Machine-learning estimates

P3121 BeF2 (10-11)/I-4 InPS4 (100) interface, fit 2
functional: ML-r²SCAN+rVV10 with HSE06 band edges
VBO (BeF2 relative to InPS4): -4.83 eV

P63mc BeO (0001)A/P-4m2 InGaAs2 (001) [zincblende (100)] interface
functional: ML-r²SCAN+rVV10 with HSE06 band edges
VBO (BeO relative to InGaAs2): -4.41 eV

I4/mmm Ba2HfS4 (001)/P4/nmm BaHfN2 (001) interface
functional: ML-r²SCAN+rVV10 with HSE06 band edges
VBO (Ba2HfS4 relative to BaHfN2): -1.17 eV

F-43m GaP(110) on R-3c Al2O3(01-12), fit 2
functional: ML-r²SCAN+rVV10 with HSE06 band edges
VBO (GaP relative to Al2O3): 3.51 eV

R-3 CaPdF6 (01-12)/R-3m NaN3 (01-12) interface
functional: ML-r²SCAN+rVV10 with HSE06 band edges
VBO (CaPdF6 relative to NaN3): -2.99 eV

Pnma Ca3AsN(100) on I4/mmm Ba2ZrO4(001)
functional: ML-r²SCAN+rVV10 with HSE06 band edges
VBO (Ca3AsN relative to Ba2ZrO4): 3.27 eV

I4/mcm TlSe (211)/I-42d CuAlS2 (110) interface
functional: ML-r²SCAN+rVV10 with HSE06 band edges
VBO (TlSe relative to CuAlS2): 0.67 eV

Pmn21 Cu2MgSiSe4(010) on I4/mmm Ba2ZnN2(101), fit 3
functional: ML-r²SCAN+rVV10 with HSE06 band edges
VBO (Cu2MgSiSe4 relative to Ba2ZnN2): -1.51 eV

P-3m1 CaCd2P2 (0001)/Fm-3m CaS (100) interface
functional: ML-r²SCAN+rVV10 with HSE06 band edges
VBO (CaCd2P2 relative to CaS): 1.76 eV

P61 In2Se3(10-10) on P42/mnm SnO2(110), fit 2
functional: ML-r²SCAN+rVV10 with HSE06 band edges
VBO (In2Se3 relative to SnO2): 2.35 eV

Fm-3m BaF2 (111)/P21/c LaVO4 (010) interface
functional: ML-r²SCAN+rVV10 with HSE06 band edges
VBO (BaF2 relative to LaVO4): -1.58 eV

R-3 CrBr3 (0001)/Fd-3m Ge (110) interface
functional: ML-r²SCAN+rVV10 with HSE06 band edges
VBO (CrBr3 relative to Ge): -2.43 eV

Pnma GeSe (100)/I-42d CuGaS2 (101) interface
functional: ML-r²SCAN+rVV10 with HSE06 band edges
VBO (GeSe relative to CuGaS2): 0.44 eV

Fd-3m ZnGa2O4 (100)/Fddd SrN6 (011) interface
functional: ML-r²SCAN+rVV10 with HSE06 band edges
VBO (ZnGa2O4 relative to SrN6): -1.07 eV

F-43m AlP (110)/R-3m B6O (01-12) interface
functional: ML-r²SCAN+rVV10 with HSE06 band edges
VBO (AlP relative to B6O): 0.01 eV

I-42d CuAlS2 (103)/F-43m SiC (100) interface
functional: ML-r²SCAN+rVV10 with HSE06 band edges
VBO (CuAlS2 relative to SiC): 0.46 eV

Pm-3m RbCaF3 (110)/I-42d CuGaS2 (101) interface
functional: ML-r²SCAN+rVV10 with HSE06 band edges
VBO (RbCaF3 relative to CuGaS2): -4.86 eV

P-4m2 InGaP2(100) [zincblende (110)] on Fddd RuAl2(001)
functional: ML-r²SCAN+rVV10 with HSE06 band edges
VBO (InGaP2 relative to RuAl2): -1.00 eV

I4/mcm KN3 (001)/Pn-3m Cu2O (111) interface, fit 2
functional: ML-r²SCAN+rVV10 with HSE06 band edges
VBO (KN3 relative to Cu2O): -1.93 eV

Fdd2 Au2O3 (100)/6H SiC (10-10) interface
functional: ML-r²SCAN+rVV10 with HSE06 band edges
VBO (Au2O3 relative to SiC): -0.21 eV

I-42d CuPN2 (101)/F-43m CdS (110) interface
functional: ML-r²SCAN+rVV10 with HSE06 band edges
VBO (CuPN2 relative to CdS): 0.29 eV

Fm-3m K2S (111)/I4/mmm Tb2O2Te (101) interface
functional: ML-r²SCAN+rVV10 with HSE06 band edges
remark: 4f levels left out
VBO (K2S relative to Tb2O2Te): -1.64 eV

Pm-3m PbTiO3 (110)/Ibam SiSe2 (110) interface
functional: ML-r²SCAN+rVV10 with HSE06 band edges
VBO (PbTiO3 relative to SiSe2): 0.29 eV

F-43m ZnTe(110) on Fddd BaAu2P4(001)
functional: ML-r²SCAN+rVV10 with HSE06 band edges
VBO (ZnTe relative to BaAu2P4): -0.17 eV